In place of calculations or measurements, all entries below give a machine-learned model's estimate of what the named method would yield. Some random noise has been added.

The ML-predicted HSE result for the interstitial trapping energy of the Ni_i defect held at a vacant site bordered by two Mg in substitutional positions in diamond-cubic germanium (remark: all defects neutral) is 1.5 eV.
Note on Rh(111) on KTaO₃(110) (cubic perovskite type) with 8.9 atoms of Ti per square nanometre where the two meet (remark: this method failed a lab check: a work of adhesion's change between two substrates): relaxed work of separation (impurity left on the energetically preferred surface) with ML-predicted r²SCAN+rVV10 is 2.5 J m⁻².
The ML-predicted r²SCAN value of the segregation energy (minimum dopant energy over interface sites minus its energy within the semiconductor) for the Hf/Si(100) heterointerface hosting the Co interstitial (remark: an idealized interface) is -2.03 eV.
Modelling the interface between Pt(111) and RuO₂(110) (rutile type) containing 5.1 atoms of H per square nanometre (remark: this method has passed no lab check, and failed one on pairs that react) with ML-predicted r²SCAN+rVV10, one finds that the separation energy per unit area (after relaxation, impurity kept on the side that minimizes the energy) is about 1.4 J m⁻².
Applied to substitutional Sn on the Si site at the interface of SiGe(110) with an overlayer of Mn₅Ge₃ (Mn5Si3 type) (remark: an idealized interface), ML-predicted r²SCAN gives the segregation energy (minimum dopant energy over interface sites minus its energy within the semiconductor) as -0.2 eV.
Within the ML-predicted r²SCAN approximation, the minimum segregation energy (interface minus semiconductor interior, at the most favourable site) for Sb substituting for Si at the junction of ErBi and Si(110) (remark: an idealized interface) takes the value -1.6 eV.
The ML-predicted r²SCAN number for the impurity-modified work of separation of the interface between Ag(001) and Si-terminated V₃Si(111) (A15 type) containing 2.6 atoms/nm² of Ti (remark: not checked against measurements) is about 2.33 J m⁻².
The ML-predicted HSE value of the pairing energy (neutral defects, energy released on pairing) for Sb on O's site next to interstitial Al in HfZrO4 (Pc, an ordered alloy) is 1.7 eV.
Our ML-predicted r²SCAN estimate of the relaxed work of separation (cost per unit area of detaching the film, with the impurity on the more favourable face) for an overlayer of TiN(001) on WC-terminated W₂C(110) (ζ-Fe2N type) with 1.1e15 Cl atoms per square centimetre at the buried interface (remark: not checked against measurements) is 1.3 J m⁻².
Property: binding energy Eb (neutral defects, > 0 is attractive); system: interstitial Na next to interstitial Na in diamond-cubic Ge (Fd-3m); ML-predicted HSE value: 1.1 eV.
With exchange and correlation described by ML-predicted r²SCAN, the segregation energy for an interface between Er and SiGe(100) containing interstitial Mn (remark: an idealized interface) is -1.5 eV.
ML-predicted r²SCAN+rVV10 relaxed film-substrate work of separation for Bi(0001) in contact with LaB₆(111) (calcium hexaboride type) across an interface containing 6.7 atoms of O per square nanometre (remark: this method has passed no lab check, and failed one on pairs that react): 0.36 J m⁻².
For the binding energy (neutral defects, positive means attraction) of a defect pair of a vanadium atom occupying a Si lattice site and Ni at an interstitial site in zinc-blende Si0.5Ge0.5 (alloy with ordered site occupancy), ML-predicted HSE yields 0.86 eV.
The ML-predicted HSE result for the pairing energy for neutral defects (positive = bound) of Ge on In's site next to interstitial vanadium in bixbyite In2O3 (Ia-3) is 0.77 eV.
In this work, the association energy for neutral defects (energy released on pairing) for substitutional Sr on the Mg site paired with substitutional Zr on the Mg site in B1 magnesium oxide at the ML-predicted HSE level is 0.6 eV.
We report the ML-predicted r²SCAN+rVV10 work of separation after relaxation for La(111) bonded to Hf-terminated SrHfO₃(010) (orthorhombic perovskite type) with 2/3 ML of F in between (remark: this method failed a lab check: a work of adhesion's change between two substrates) as 1.7 J m⁻².
The ML-predicted r²SCAN value of the relaxed adhesion energy (work per area to split the interface, minimized over which surface keeps the impurity) for an interface holding 8.0 atoms/nm² of Mg between Sr(001) and TiC(001) (rock salt type) (remark: not checked against measurements) is 1.2 J m⁻².
